This document contains no calculations or measurements, only machine-learned estimates of what each named method would give. Some random noise has been added.

For the interface segregation energy for HfZn2 on Si (110) with a substitutional antimony atom at the interface (remark: an idealized interface), the estimated r2SCAN meta-GGA value is -1.4 eV.
According to estimated r2SCAN meta-GGA, the dopant segregation energy (positive if the dopant prefers the semiconductor interior to every interface site) for an extra chromium atom between lattice sites at the junction of Mo3Si and SiGe (110) (remark: an idealized interface) equals -2.79 eV.
Entry for the B_Si substitutional defect located at the Si (110)/ZrVSi boundary (remark: an idealized interface): estimated r2SCAN meta-GGA segregation energy (energy change on moving the dopant from inside the semiconductor to its most stable interface site) = -0.8 eV.
Applied to a single scandium interstitial at the interface that Ge (001) forms with Re (remark: an idealized interface), estimated r2SCAN meta-GGA gives the bulk-to-interface segregation energy as -2.9 eV.
We report the estimated r2SCAN meta-GGA segregation energy (best interface site versus semiconductor bulk, negative values favour pile-up) for interstitial oxygen at the interface between amorphous Dy0.9Si0.1O1.55 and SiGe (001) (remark: an idealized interface; a learned potential made the glass) as -1.0 eV.
Method: estimated r2SCAN meta-GGA; property: bulk-to-interface segregation energy; structure: the TiNi2Ga/SiGe (001) interface with gold at an interstitial site (remark: an idealized interface); value: -1.9 eV.
The entry for phosphorus at a site normally held by Si where Er5Si3 (Mn5Si3 type) meets Si (111) (remark: an idealized interface) records the estimated r2SCAN meta-GGA segregation energy (dopant energy at the best interface site minus that inside the semiconductor) as about -1.7 eV.
In estimated r2SCAN meta-GGA, the dopant segregation energy (positive if the dopant prefers the semiconductor interior to every interface site) associated with substitutional silicon on the Ge site at the Ge (111) face beneath a layer of LaPt2 (relaxed from COD 1523578) (remark: an idealized interface) is -0.3 eV.
We consider tin substituting for Si where Ti2Pd meets Si (110) (remark: an idealized interface), for which the estimated r2SCAN meta-GGA best-site segregation energy (interface minus semiconductor interior) is about -0.6 eV.
The segregation energy (minimum dopant energy over interface sites minus its energy within the semiconductor) for a substitutional zinc atom where Mo3Ga meets Si (111) (remark: an idealized interface), according to estimated r2SCAN meta-GGA, is -1.4 eV.
Question: For an interface between CaSi (CrB type) and Ge (001) containing one fluorine atom in an interstitial position (remark: an idealized interface), what is the dopant segregation energy (best interface site relative to the semiconductor interior, negative if the interface is preferred) in estimated r2SCAN meta-GGA? Answer: about -2.4 eV.
[estimated r2SCAN meta-GGA] The bulk-to-interface transfer energy (dopant energy at the best interface site minus that in the semiconductor) for an interface between YSn3 and SiGe (001) containing a substitutional phosphorus atom (remark: an idealized interface) is -1.3 eV.
System: VGe2 on SiGe (001) with the sulfur interstitial at the interface (remark: an idealized interface); functional: estimated r2SCAN meta-GGA; best-site segregation energy: -3.8 eV.
